Machine-learning estimates, not calculations

formula & system & functional & association energy (positive means attraction) for neutral defects [eV] \\
\hline
α-quartz silicon dioxide & Fe–F defect pair (Fe(i)–F(i)) & estimated HSE06 & 3.91 \\
θ-aluminium oxide & F–Br defect pair (F(O)–Br(O)) & estimated HSE06 & 2.18 \\